{"formula": "PuP12", "sg": "Fm-3m", "xc": "ML-r²SCAN", "estimated energy band gap [eV]": 0.00}
{"formula": "ScWO4Cl", "sg": "C2/m", "xc": "ML-HSE06", "estimated energy band gap [eV]": 4.64}